Surrogate-model predictions for known or invented materials.

crystal  symmetry  system  theory  remark  result
Ca-doped Al at 500 K  -  -  ML-r2SCAN  -  free energy of grain boundary segregation -1.11 eV
IrCaGe  Pnma, orthorhombic  -  ML-r2SCAN  -  shear modulus of elasticity 47.7 GPa
BaNiIrGa  R3m  (11-20) surface  ML-r2SCAN  -  electron work function 3.17 eV
LaSr₃Pr₂  C2/c, monoclinic  -  ML-r2SCAN  -  Drude plasma energy ħΩ_p 1.60 eV
Cr₂ZrSi₆  C222, orthorhombic  -  ML-r2SCAN  -  E_form -0.29 eV atom⁻¹
R-3m NaHoS2(10-14) on R-3c Ba3W2O9(01-12)  -  -  ML-r2SCAN+rVV10 with HSE06 band edges  4f levels left out  ΔEv (NaHoS₂ relative to Ba₃W₂O₉) 2.21 eV
Ti₃MgN₄  P6₃/mmc, hexagonal  (101̄1) facet  ML-r2SCAN  -  surface energy γ 2.12 J m-2
GaSnCo  P4/nmm, tetragonal  (001) facet  ML-r2SCAN  -  electron work function 4.40 eV
Re(0001) on KMgF3(110) (cubic perovskite structure)  -  -  ML-r2SCAN+rVV10  this method failed a lab check  work of separation 0.64 J m-2
a-HfO₂ with a CaAu overlayer  -  -  ML-r2SCAN  a learned potential made the glass; this method failed a lab check  effective workfunction Φ_eff 3.33 eV
Rh₂TcCuCr₂O₁₂  P1̄, triclinic  -  ML-r2SCAN+U  without LO-TO splitting  highest optical phonon frequency at Γ 732 cm⁻¹
Se13H10F3NSi2  P-1  -  ML-HSE06  -  predicted electronic band gap 2.28 eV
Co₄ZrGeO₈  P2₁/c, monoclinic  (010) facet  ML-r2SCAN  -  IP 4.83 eV
NbYO₄  P2/c, monoclinic  neutral Y vacancy defect (Vac_Y), Y-rich  ML-r2SCAN  -  defect formation energy 14.86 eV
K2HgSnTeSeS2  Cc  -  ML-r2SCANh  -  εs 10.8
ordered HgTe₀.₈Se₀.₂  R3m, rhombohedral  -  ML-r2SCAN+rVV10  -  shear modulus of elasticity 12.4 GPa
ZrCuTlTe₃  P2₁/m, monoclinic  migration of the Zr interstitial, ion charge: 2, path: the easiest  ML-r2SCAN on a learned potential's paths  -  diffusion barrier 1.20 eV
ordered PoTe₀.₅S₁.₅  P3̄m1, trigonal  -  ML-r2SCAN+rVV10  -  electron band mass 0.181 m0
amorphous P2Ti2O9 on InSb  -  -  ML-r2SCAN with hybrid band edges  a learned potential made the glass; this method failed a lab check  electron tunneling barrier 2.28 eV
MoSnSrO₆  Pna2₁, orthorhombic  O vacancy defect (Vac_O), Δμ at the growth limit of lowest defect ΔHf  ML-r2SCAN with HSE06 band edges  further charges may be stable  energy of defect formation with the Fermi level at the gap centre -0.83 eV
InTl₂ScGe₂S₈  Pm, monoclinic  -  ML-HSE06  -  E_form -0.78 eV atom⁻¹
GaSbO4  P-1  -  ML-r2SCAN  -  direction-averaged phonon thermal conductivity of the isotopically pure crystal at 300 K from the Boltzmann transport equation with r2SCAN 13.0 W m⁻¹ K⁻¹
YSb₃O₆  Pmn2₁, orthorhombic  (211) facet  ML-r2SCAN  -  IP 5.56 eV
non-crystalline Zr–Hf–B–O–N (21.8 at.% Zr, 10 at.% Hf, 3.9 at.% B, 54 at.% O and 10.3 at.% N)  -  -  ML-r2SCAN+rVV10  a learned potential made the glass  mass density ρm 6.50 g/cm3